ML estimates (not simulated directly).

glassy SiAlOxNy (Si:Al = 58:42, O:N = 93:7)
functional: ML-DFT-r2SCAN
remark: a learned potential made the glass
energy of formation: -2.82 eV atom⁻¹

glassy SiTaAlOxNy (Si:Ta:Al = 83:15:2, O:N = 69:31)
functional: ML-DFT-r2SCAN
remark: a learned potential made the glass
energy of formation: -2.23 eV atom⁻¹

glassy SiYAlOxNy (Si:Y:Al = 45:39:16, O:N = 63:37)
functional: ML-DFT-r2SCAN
remark: a learned potential made the glass
energy of formation: -2.58 eV atom⁻¹

amorphous Al65Co19Ta11Si5 oxide
functional: ML-DFT-r2SCAN
remark: a learned potential made the glass
energy of formation: -2.92 eV atom⁻¹

amorphous Si43Mg33Ta24 oxide
functional: ML-DFT-r2SCAN
remark: a learned potential made the glass
energy of formation: -2.94 eV atom⁻¹

glassy Ga₀.₂₇Si₀.₀₃Te₀.₃₉Se₀.₃₁
functional: ML-r²SCAN+D3
remark: a learned potential made the glass
energy of formation: -0.28 eV atom⁻¹

glassy Si₀.₀₄Sb₀.₁₈Te₀.₇S₀.₀₈
functional: ML-r²SCAN+D3
remark: a learned potential made the glass
energy of formation: 0.01 eV atom⁻¹

glassy YSiOxNy (Y:Si = 54:46, O:N = 91:9)
functional: ML-DFT-r2SCAN
remark: a learned potential made the glass
energy of formation: -3.23 eV atom⁻¹

glassy Si₀.₆₁Al₀.₂₇Ti₀.₁₂O₁.₈₆₅
functional: ML-DFT-r2SCAN
remark: a learned potential made the glass
energy of formation: -2.98 eV atom⁻¹

glassy Ge₀.₁₃As₀.₆₂Te₀.₂₅
functional: ML-r²SCAN+D3
remark: a learned potential made the glass
energy of formation: 0.10 eV atom⁻¹

amorphous Si77Al23 oxynitride with 7% N
functional: ML-DFT-r2SCAN
remark: a learned potential made the glass
energy of formation: -2.78 eV atom⁻¹

glassy As₀.₅₈S₀.₄₂
functional: ML-r²SCAN+D3
remark: a learned potential made the glass
energy of formation: 0.00 eV atom⁻¹

glassy Ge₀.₀₆As₀.₁₂Te₀.₅₄S₀.₂₈
functional: ML-r²SCAN+D3
remark: a learned potential made the glass
energy of formation: 0.02 eV atom⁻¹

glassy AlSiOxNy (Al:Si = 63:37, O:N = 94:6)
functional: ML-DFT-r2SCAN
remark: a learned potential made the glass
energy of formation: -2.90 eV atom⁻¹

glassy TaAlSiOxNy (Ta:Al:Si = 41:30:29, O:N = 60:40)
functional: ML-DFT-r2SCAN
remark: a learned potential made the glass
energy of formation: -2.14 eV atom⁻¹

glassy SiTaTiOxNy (Si:Ta:Ti = 78:14:8, O:N = 63:37)
functional: ML-DFT-r2SCAN
remark: a learned potential made the glass
energy of formation: -2.14 eV atom⁻¹

glassy Ga₀.₃₂Ti₀.₁₂Te₀.₅₆
functional: ML-r²SCAN+D3
remark: a learned potential made the glass
energy of formation: -0.39 eV atom⁻¹

amorphous As56Ti34Sr10 oxynitride with 6% N
functional: ML-DFT-r2SCAN
remark: a learned potential made the glass
energy of formation: -2.30 eV atom⁻¹

amorphous Ge29Si5Se66
functional: ML-r²SCAN+D3
remark: a learned potential made the glass
energy of formation: -0.20 eV atom⁻¹

glassy Si₀.₄₁As₀.₂₅Sb₀.₃₁Se₀.₀₃
functional: ML-r²SCAN+D3
remark: a learned potential made the glass
energy of formation: -0.03 eV atom⁻¹

amorphous Si68Mg25Hf7 oxide
functional: ML-DFT-r2SCAN
remark: a learned potential made the glass
energy of formation: -2.94 eV atom⁻¹

glassy Ga₀.₁₂Ge₀.₄Se₀.₃₉S₀.₀₉
functional: ML-r²SCAN+D3
remark: a learned potential made the glass
energy of formation: -0.21 eV atom⁻¹

amorphous Al47Ta46Ti7 oxide
functional: ML-DFT-r2SCAN
remark: a learned potential made the glass
energy of formation: -3.01 eV atom⁻¹

glassy LaSiAlOxNy (La:Si:Al = 46:42:12, O:N = 65:35)
functional: ML-DFT-r2SCAN
remark: a learned potential made the glass
energy of formation: -2.65 eV atom⁻¹